Estimates, from a fitted model

# ML-estimated atomic volume [Å³]; ML-estimated point of fusion [K]; ML-estimated Young's modulus [GPa]; ML-estimated coefficient of linear thermal expansion [10⁻⁶/K]; ML-estimated formation enthalpy [eV/atom]
HgH<sub>12</sub>C<sub>14</sub>N<sub>8</sub>S<sub>2</sub> is 11.65 489 14 28.0 0.15
PdWO<sub>4</sub> is 12.27 1396 110 8.1 -1.66
As2Ca2S5 is 23.4 1000 48 15.8 -1.16
BaPr<sub>2</sub>SnO<sub>5</sub> is 17.00 1855 120 10.9 -3.05
GaSeCl<sub>7</sub> is 28.8 349 13 30.7 -0.83
P2<sub>1</sub>/c CaH<sub>3</sub>C<sub>3</sub>O<sub>7</sub> is 10.48 679 46 20.0 -1.56
Al<sub>2</sub>Sb<sub>2</sub>H<sub>16</sub>O<sub>4</sub>Se<sub>7</sub>N<sub>2</sub> is 14.49 614 23 20.6 -0.70
Ce<sub>2</sub>CdHgS<sub>5</sub> is 24.5 1523 65 11.2 -1.59
Na<sub>2</sub>Se<sub>2</sub>O<sub>7</sub> is 14.05 681 43 27.6 -1.23
CsHoSe<sub>2</sub> is 31.8 1731 58 16.0 -1.99
LiAlH<sub>6</sub>C<sub>4</sub>N<sub>2</sub>F<sub>4</sub> is 9.72 493 31 24.8 -1.08
BaLa2Sr2Si4O14 is 14.34 1882 120 9.6 -3.48
RbGe2Cl5 is 28.8 442 18 34.2 -1.27
Ima2 Ca<sub>1.7</sub>Ba<sub>0.3</sub>Fe<sub>2</sub>O<sub>5</sub> is 12.63 1802 150 10.7 -2.47
P6/mmm Cr<sub>0.99</sub>F<sub>0.01</sub>B<sub>2</sub> is 7.77 2450 420 9.9 -0.42
Li<sub>2</sub>ZnP<sub>4</sub>O<sub>12</sub> is 11.32 1038 90 13.2 -2.47